Surrogate-model predictions

1. polar orthorhombic hafnium dioxide [#29], Co-Hf pair (Co_i–Hf_i): ML-predicted HSE06 (remark: shallow levels aren't counted) transition level above valence band (+2/+1) 4.34 eV
2. diamond cubic silicon [#227], Au-N pair (Au_Si–N_i): ML-estimated HSE06 binding energy (positive if they attract) (Au_Si(-1) + N_i(0) → Au_Si–N_i(-1)) 1.41 eV
3. monoclinic zirconium oxide, Ga-S pair (Ga_Zr–S_O): estimated HSE06 (remark: shallow levels aren't counted) transition level below conduction band (+1/-1) 2.98 eV
4. theta-aluminium oxide, C-vacancy pair (C_Al–V_Al): ML-estimated HSE06 binding energy (positive if they attract) (C_Al(+1) + v_Al(0) → C_Al–v_Al(+1)) 1.01 eV
5. wurtzite gallium(III) nitride, migration of the O interstitial, -2 charge state: estimated r2SCAN migration barrier 1.43 eV
6. zinc-blende silicon carbide, Fe-W pair (Fe_C–W_C): ML-estimated HSE06 binding energy (positive if they attract) (Fe_C(0) + W_C(+1) + e⁻ → Fe_C–W_C(0)) 0.58 eV